Properties predicted by machine learning for possibly hypothetical materials (not first-principles results):

* BaLi6Ca2LaAs5 [P-1], interstitial As, in the growth that favours it most: ML-r²SCAN+rVV10 with HSE06 band edges (remark: further charges may be stable) ΔEf(q = 0) with the Fermi energy at the VBM 2.09 eV
* Mg2Al4In4Si [Ibam], Al on Mg's site, in the growth that favours it most: ML-r²SCAN with HSE06 band edges (remark: further charges may be stable) ΔEf(q = 0) with the Fermi energy at the VBM 0.84 eV
* CuLiPd2S3Se [Pnma, No. 62], substitutional indium impurity at the palladium site, at the defect's most favorable μ limit: ML-r²SCAN with HSE06 band edges (remark: further charges may be stable) ΔEf(q = 0) with the Fermi energy at the VBM 1.30 eV
* Cu2CdSiTe2Se2 [Fmm2], Ni on Cu's site, in the growth that favours it most: ML-r²SCAN+rVV10 with HSE06 band edges (remark: further charges may be stable) ΔEf(q = 0) with the Fermi energy at the VBM 1.11 eV
* InMn3NaO8 [P3m1, No. 156], manganese vacancy, at the defect's most favorable μ limit: ML-r²SCAN with HSE06 band edges (remark: further charges may be stable) ΔEf(q = 0) with the Fermi energy at the VBM 5.19 eV
* BiGaTe [Cm, No. 8], substitutional nitrogen impurity at the tellurium site, at the defect's most favorable μ limit: ML-r²SCAN+rVV10 with HSE06 band edges (remark: further charges may be stable) ΔEf(q = 0) with the Fermi energy at the VBM 2.80 eV
* BeN2Ti [P3m1, No. 156], nitrogen-on-beryllium antisite, at the defect's most favorable μ limit: ML-r²SCAN with HSE06 band edges (remark: further charges may be stable) ΔEf(q = 0) with the Fermi energy at the VBM 5.24 eV
* AgInOS [Cc, No. 9], oxygen vacancy, at the defect's most favorable μ limit: ML-r²SCAN+rVV10 with HSE06 band edges (remark: further charges may be stable) ΔEf(q = 0) with the Fermi energy at the VBM 1.50 eV
* Au2MgS2Se2Si [C2, No. 5], sulfur vacancy, at the defect's most favorable μ limit: ML-r²SCAN with HSE06 band edges (remark: further charges may be stable) ΔEf(q = 0) with the Fermi energy at the VBM 1.67 eV
* Al4O7Pt [Pmn21, No. 31], aluminum-on-platinum antisite, at the defect's most favorable μ limit: ML-r²SCAN with HSE06 band edges (remark: further charges may be stable) ΔEf(q = 0) with the Fermi energy at the VBM 4.91 eV
* HgZn3Te4 [I-42m], Hg on Zn's site, in the growth that favours it most: ML-r²SCAN+rVV10 with HSE06 band edges (remark: further charges may be stable) ΔEf(q = 0) with the Fermi energy at the VBM 0.05 eV
* AsLuO4 [P2/c, No. 13], oxygen interstitial, at the defect's most favorable μ limit: ML-r²SCAN with HSE06 band edges (remark: further charges may be stable) ΔEf(q = 0) with the Fermi energy at the VBM 3.58 eV
* PtSeSn [Pca21, No. 29], substitutional bromine impurity at the selenium site, at the defect's most favorable μ limit: ML-r²SCAN with HSE06 band edges (remark: further charges may be stable) ΔEf(q = 0) with the Fermi energy at the VBM 1.05 eV
* CuGaSeTe [Cc, No. 9], substitutional samarium impurity at the copper site, at the defect's most favorable μ limit: ML-r²SCAN+rVV10 with HSE06 band edges (remark: further charges may be stable) ΔEf(q = 0) with the Fermi energy at the VBM 3.68 eV
* GaSe2 [P1, No. 1], substitutional chlorine impurity at the selenium site, at the defect's most favorable μ limit: ML-r²SCAN+rVV10 with HSE06 band edges (remark: further charges may be stable) ΔEf(q = 0) with the Fermi energy at the VBM 1.23 eV
* O9Pt2Sr5 [Cc, No. 9], substitutional nitrogen impurity at the oxygen site, at the defect's most favorable μ limit: ML-r²SCAN with HSE06 band edges (remark: further charges may be stable) ΔEf(q = 0) with the Fermi energy at the VBM 3.58 eV